{"compound": "tetragonal BaYPt4Sb4", "space_group": "P4/mmm", "method": "ML-DFT (r2SCAN)", "unscreened plasma energy of free electrons [eV]": 3.95}
{"compound": "tetragonal La2Ni4Zn3Al", "space_group": "P-4m2", "method": "ML-DFT (r2SCAN)", "unscreened plasma energy of free electrons [eV]": 4.14}
{"compound": "cubic ZnHfRuP", "space_group": "F-43m", "method": "ML-DFT (r2SCAN)", "unscreened plasma energy of free electrons [eV]": 4.97}
{"compound": "orthorhombic La3Pt4Ge4", "space_group": "Immm", "method": "ML-DFT (r2SCAN)", "unscreened plasma energy of free electrons [eV]": 3.50}
{"compound": "orthorhombic Rh3P", "space_group": "Pnma", "method": "ML-DFT (r2SCAN)", "unscreened plasma energy of free electrons [eV]": 2.87}
{"compound": "orthorhombic TiMoB4", "space_group": "Immm", "method": "ML-DFT (r2SCAN)", "unscreened plasma energy of free electrons [eV]": 6.47}
{"compound": "hexagonal La4SbN3", "space_group": "P63/mmc", "method": "ML-DFT (r2SCAN)", "unscreened plasma energy of free electrons [eV]": 2.31}
{"compound": "Co3LiGa4", "space_group": "P4/mmm", "method": "ML-DFT (r2SCAN)", "unscreened plasma energy of free electrons [eV]": 3.99}
{"compound": "cubic La3Ag4Tl4", "space_group": "I-43m", "method": "ML-DFT (r2SCAN)", "unscreened plasma energy of free electrons [eV]": 2.41}
{"compound": "orthorhombic YHfAg6", "space_group": "Pmm2", "method": "ML-DFT (r2SCAN)", "unscreened plasma energy of free electrons [eV]": 3.95}
{"compound": "tetragonal Sr8Mg3Ga6AgPd5", "space_group": "I-4m2", "method": "ML-DFT (r2SCAN)", "unscreened plasma energy of free electrons [eV]": 2.76}
{"compound": "tetragonal Co2Cu3IrPd3", "space_group": "I-4m2", "method": "ML-DFT (r2SCAN)", "unscreened plasma energy of free electrons [eV]": 4.62}
{"compound": "Sr2PtSbN", "space_group": "P4/mmm", "method": "ML-r²SCAN+rVV10", "unscreened plasma energy of free electrons [eV]": 4.80}
{"compound": "hexagonal YCoB", "space_group": "P-6m2", "method": "ML-DFT (r2SCAN)", "unscreened plasma energy of free electrons [eV]": 3.81}
{"compound": "Sr2PdGa3Ir4", "space_group": "P-4m2", "method": "ML-DFT (r2SCAN)", "unscreened plasma energy of free electrons [eV]": 3.20}
{"compound": "tetragonal Ti4Fe3Hg3", "space_group": "P4/mmm", "method": "ML-DFT (r2SCAN)", "unscreened plasma energy of free electrons [eV]": 3.61}
{"compound": "Y3Ru3Zn8", "space_group": "Immm", "method": "ML-DFT (r2SCAN)", "unscreened plasma energy of free electrons [eV]": 3.45}
{"compound": "BaYbF4", "space_group": "I41/amd", "method": "ML-DFT (r2SCAN)", "unscreened plasma energy of free electrons [eV]": 1.17}
{"compound": "tetragonal Ca2CoIr4Ga3", "space_group": "P-4m2", "method": "ML-DFT (r2SCAN)", "unscreened plasma energy of free electrons [eV]": 2.87}
{"compound": "tetragonal AgBi3SbMo16Pd3", "space_group": "P4/mmm", "method": "ML-DFT (r2SCAN)", "unscreened plasma energy of free electrons [eV]": 3.53}
{"compound": "monoclinic P4Pd3Pt9O2", "space_group": "C2/m", "method": "ML-DFT (r2SCAN)", "unscreened plasma energy of free electrons [eV]": 2.98}
{"compound": "tetragonal Y3Zn2Co3Cu4", "space_group": "P4/mmm", "method": "ML-DFT (r2SCAN)", "unscreened plasma energy of free electrons [eV]": 3.13}
{"compound": "orthorhombic BaRhAl3", "space_group": "Pnma", "method": "ML-DFT (r2SCAN)", "unscreened plasma energy of free electrons [eV]": 2.73}
{"compound": "tetragonal PdScTeO6", "space_group": "P42nm", "method": "ML-DFT (r2SCAN)", "unscreened plasma energy of free electrons [eV]": 1.44}